Provenance: each value below was estimated by a machine-learned model emulating the named method, and none was calculated or measured. Some random noise has been added.

Result for an overlayer of W(110) on S-ended 211 MAX-type Ti2SC(0001) with 9.0 S atoms per square nanometre at the buried interface (remark: not checked against measurements), ML-predicted r2SCAN level, separation energy per unit area (after relaxation, impurity kept on the side that minimizes the energy): 0.2 J/m2.
Based on ML-predicted r2SCAN+rVV10, the relaxed work of separation for the Al(111)/HfC(110) (rock salt structure) junction incorporating S at a coverage of 0.21 ML (remark: this method has passed no lab check, and failed one on pairs that react) is estimated at 2.7 J/m2.
What does ML-predicted r2SCAN give for the relaxed separation work (lower of the values for leaving the impurity on the film or on the substrate) of an overlayer of Sb(0001) on LaPO4(010) (monazite structure) with an amount of S equivalent to 1/2 ML at the buried interface (remark: not checked against measurements)? 0.1 J/m².
With ML-predicted r2SCAN, the interfacial work of separation (both surfaces relaxed, impurity retained by the one that binds it more strongly) for an interface holding Ti at 2.6 atoms per nm² between Cu(111) and Sc-ended ScB2(0001) (aluminium diboride structure) (remark: not checked against measurements) is about 3.41 J/m².
ML-predicted r2SCAN+rVV10 puts the impurity-modified work of separation for Pb(001) in contact with β-YF3-type YF3(001) across an interface containing O at a coverage of 1 ML (remark: this method failed a lab check: a work of adhesion's change between two substrates) at 1.0 J/m².
Evaluating the relaxed film-substrate work of separation for the NiAl(110)/FeB-type TiB(101) stack with 2.9e14 atoms/cm² of C between the layers (remark: this method has passed no lab check, and failed one on pairs that react) with ML-predicted r2SCAN+rVV10 gives 2.8 J/m².
The relaxed interfacial work of separation for Ni(111) on Si3N4(0001) (α-silicon nitride structure) with Cl at an areal density of 5.8 nm^-2 between them (remark: not checked against measurements), according to ML-predicted r2SCAN, is about 0.1 J/m2.
